Neural-network predictions for real and hypothetical materials (not first-principles results).

| crystal | functional | electron barrier [eV] |
|---|---|---|
| rhodium(111) bonded to wolframite-structured zinc tungstate (010) | ML-r2SCAN+rVV10 with HSE06 band edges | 0.81 |
| titanium nitride (001) bonded to wurtzite-structured gallium nitride (11$\bar{2}$0) | ML-r2SCAN+rVV10 with HSE06 band edges | 0.78 |
| lead(001) bonded to fluorite-structured thorium dioxide (111) | ML-r2SCAN+rVV10 with HSE06 band edges | 2.60 |
| Hf(0001) on CaWO4(112) (scheelite structure) | ML-r2SCAN+rVV10 with HSE06 band edges | 0.97 |
| gallium(010) bonded to Al-terminated γ-LiAlO2-structured lithium aluminate (101) | ML-r2SCAN+rVV10 with HSE06 band edges | 2.86 |
| indium(101) bonded to Ca-terminated orthorhombic perovskite-structured calcium titanate (010) | ML-r2SCAN+rVV10 with HSE06 band edges | 0.70 |
| Rh(001) on SnO2(100) (rutile structure) | ML-r2SCAN+rVV10 with HSE06 band edges | 0.13 |
| cobalt(0001) bonded to rock salt-structured magnesium oxide (001) | ML-r2SCAN+rVV10 with HSE06 band edges | 3.61 |